Approximate values: calculated results with some random noise added.

For a pair made of the In vacancy and a Sn-on-Ga substitution (VIn–SnGa) in ZnGaInO4 (P2/m, ordered alloy) (remark: Sn_Ga–v_In(0) can rearrange into a lower defect; Sn_Ga–v_In can rearrange into a lower defect; the host may rearrange around v_In(0)), the approximate DFT-HSE06 pair binding energy for neutral pair from neutral constituents (positive means attraction) is 1.98 eV.
Property: pair binding energy for neutral pair from neutral constituents (positive means attraction); system: a pair made of a S-on-C substitution and a Be-on-Si substitution (SC–BeSi) in 4H-SiC; approximate DFT-HSE06 value: 7.34 eV.
The approximate DFT-HSE06 pair binding energy for neutral pair from neutral constituents (positive means attraction) for a pair made of the Hf vacancy and a W-on-Hf substitution (VHf–WHf) in monoclinic HfO2 (P21/c) (remark: the host may rearrange around W_Hf–v_Hf(0); W_Hf–v_Hf can rearrange into a lower defect; the host may rearrange around v_Hf(0)) is about 3.36 eV.
With approximate DFT-HSE06, the pair binding energy for neutral pair from neutral constituents (positive means attraction) for a vacancy of O next to a vacancy of Zn in wurtzite ZnO (P63mc) is about 4.10 eV.
Q: What is the approximate DFT-HSE06 pair binding energy for neutral pair from neutral constituents (positive means attraction) for a pair made of the W vacancy and a Mo-on-W substitution (VW–MoW) in 2H-WSe2? A: about -0.28 eV.
For the pair binding energy for neutral pair from neutral constituents (positive means attraction) of a pair made of a Zn-on-Ga substitution and a Cl-on-O substitution (ZnGa–ClO) in monoclinic Ga2O3, approximate DFT-HSE06 yields 4.01 eV.
In approximate DFT-HSE06, the pair binding energy for neutral pair from neutral constituents (positive means attraction) associated with a pair made of the N vacancy and a C-on-Si substitution (VN–CSi) in beta-Si3N4 (remark: C_Si–v_N can rearrange into a lower defect) is about 2.2 eV.
For a pair made of the O vacancy and a Zn-on-Sn substitution (VO–ZnSn) in rutile SnO2 (P42/mnm), we find the approximate DFT-HSE06 pair binding energy for neutral pair from neutral constituents (positive means attraction) to be 5.14 eV.
For a pair made of an interstitial H atom and substitutional Sn (H_i–Sn_Ge) in Ge, we find the approximate DFT-HSE06 pair binding energy for neutral pair from neutral constituents (positive means attraction) to be about -0.05 eV.
